Estimates, from a fitted model

ML-estimated thermal expansion coefficient α [ppm/K]:
Bi5PO10 13.5
Zn1.03Cu0.97 20.0
In4Ru3S12 10.7
Cr2SnO4 6.3
Bi0.96Sb0.04 13.7
Ca2FeF6 15.2
Ca4La2IrO9 11.2
Mg0.07Cd0.93 30.0